Surrogate-model predictions

We ran estimated r2SCAN+rVV10 on Fm-3m ThN(111) on P-1 Te3SeO8(001) (remark: this method failed a lab check: work of separation) and found that its work of interfacial separation is 6.91 J m-2.

When Hf3Ge2(111) deposited on WSi2(110) is calculated with estimated r2SCAN+rVV10, the work of interfacial separation is 3.78 J m-2.

When the NiAl(110)–C49-type ZrSi2(001) interface is calculated with estimated r2SCAN+rVV10 (remark: this method has passed no lab check, and failed one on pairs that react), the work of separation (WoS) is 2.71 J m-2.

We ran estimated r2SCAN+rVV10 on P-3m1 Ni2In3(01-11) on P4/mmm CuAu(001) and found that its work of interfacial separation is 2.73 J m-2.

When P6422 TaSi2(10-11) on I4/mcm Co2B(101) is calculated with estimated r2SCAN+rVV10, the work of interfacial separation is 4.1 J m-2.

When TiAl(110) deposited on AgCu2PS4(010) is calculated with estimated r2SCAN+rVV10 (remark: this method failed a lab check: work of separation), the work of interfacial separation is 2.15 J m-2.

When CdO(100) deposited on Ba2HfS4(001) is calculated with estimated r2SCAN+rVV10, the work of interfacial separation is 0.66 J m-2.

We ran estimated r2SCAN+rVV10 on NbSb2(10-1) deposited on Nb3Sn(100) and found that its work of interfacial separation is 2.43 J m-2.